# Properties predicted by machine learning for real and hypothetical materials (not first-principles results)

Crystal; Functional; Remark; W_sep [J m⁻²]
copper (110)/tetragonal barium titanate (100); ML-r²SCAN+rVV10; this method failed a lab check; 1.47
I-42d SiO2(100) on Fm-3m CaSe(100); ML-r²SCAN+rVV10; this method failed a lab check; 1.45
Im-3m Ta(100) on P-6m2 MoP(10-10); ML-r²SCAN+rVV10; this method failed a lab check; 4.81
TmNiSb (110)/neodymium nitride (100); ML-r²SCAN+rVV10; this method failed a lab check; 1.43
cobalt chromite (111)/MgMoN2 (0001); ML-r²SCAN+rVV10; this method failed a lab check; 3.09
titanium monoxide (20-1)/gallium phosphate (0001); ML-r²SCAN+rVV10; this method failed a lab check; 2.77
Pnma Ir3Si4(100) on I41/a BaWO4(001); ML-r²SCAN+rVV10; this method failed a lab check; 1.19
Pt3Te4 (0001)/copper (111), fit 2; ML-r²SCAN+rVV10; this method failed a lab check; 1.52
Ga2AsP (100) [zincblende (110)]/arsenic telluride (001); ML-r²SCAN+rVV10; this method failed a lab check; 0.47
molybdenum disilicide (001)/Mn2Au (110); ML-r²SCAN+rVV10; this method failed a lab check; 3.07
scandium borate (10-14)/magnesium niobate (100); ML-r²SCAN+rVV10; this method failed a lab check; 1.35
Nb2Se3 (10-1)/barium sulfide (100); ML-r²SCAN+rVV10; this method failed a lab check; 0.41
potassium fluoride (100)/zinc telluride (100); ML-r²SCAN+rVV10; this method failed a lab check; 0.39
Pm-3m VRh3(100) on Pnma Ru2Si(010); ML-r²SCAN+rVV10; this method failed a lab check; 5.27
potassium azide (112)/antimony trisulfide (100); ML-r²SCAN+rVV10; this method failed a lab check; 0.25
Ba2OTe (001)/copper gallium diselenide (110); ML-r²SCAN+rVV10; this method failed a lab check; 0.35